Estimated by a model fitted to DFT

[ML-predicted HSE06] GaN, pair made of a Fe atom occupying a Ga lattice site and a C interstitial defect: binding energy (positive if they attract) (Fe_Ga(0) + C_i(0) → Fe_Ga–C_i(0)) = 0.96 eV
[estimated HSE06] Si, pair made of Bi on a lattice site and a Fe interstitial defect: binding energy (positive if they attract) (Fermi level at mid-gap) = -0.13 eV
[ML-predicted HSE06] 3C-SiC, pair made of a Si vacancy and a F interstitial defect (remark: shallow levels aren't counted): transition level above valence band (0/-1) = 1.74 eV
[ML-HSE06] HfO2 [Pca21], Ta on Hf's site next to Ti on Hf's site: binding energy (positive if they attract) (between neutral defects) = 1.26 eV
[surrogate HSE06] θ-Al₂O₃, pair made of an Ag atom occupying an Al lattice site and a Mg atom occupying an Al lattice site (remark: shallow levels aren't counted): transition level above valence band (+1/0) = 0.36 eV
[ML-estimated HSE06] α-quartz GeO2 [P3121], Hf on Ge's site next to Sc on Ge's site: binding energy (positive if they attract) (Hf_Ge(0) + Sc_Ge(-1) → Hf_Ge–Sc_Ge(-1)) = 0.05 eV
[ML-estimated HSE06] monoclinic Ga₂O₃, pair made of a Ge atom occupying a Ga lattice site and a Ni interstitial defect (remark: shallow levels aren't counted): transition level below conduction band (+2/+1) = 1.41 eV
[ML-HSE06] β-Si₃N₄, pair made of an In atom occupying a Si lattice site and a Si vacancy: binding energy (positive if they attract) (In_Si(-1) + v_Si(-3) → In_Si–v_Si(-4)) = -0.92 eV
[ML-estimated HSE06] MgO [Fm-3m], Ba on Mg's site next to Hf on Mg's site: binding energy (positive if they attract) (Ba_Mg(0) + Hf_Mg(+1) → Ba_Mg–Hf_Mg(+1)) = 0.17 eV
[ML-estimated HSE06] tungstenite (WS₂) [P6₃/mmc], pair made of a Nb atom occupying a W lattice site and the S self-interstitial: binding energy (positive if they attract) (between neutral defects) = 0.3 eV
[ML-estimated HSE06] zinc-blende InP [F-43m], Ga on In's site next to Nb on In's site: binding energy (positive if they attract) (Ga_In(0) + Nb_In(+1) → Ga_In–Nb_In(+1)) = 0.01 eV
[surrogate r2SCAN] monoclinic ZrO₂ [P2₁/c], Hfᵢ diffusion, q=+3: migration barrier = 2.37 eV
[estimated HSE06] GaAs, pair made of a Cd atom occupying a Ga lattice site and a Li interstitial defect: binding energy (positive if they attract) (Fermi level at the valence band's top) = 0.42 eV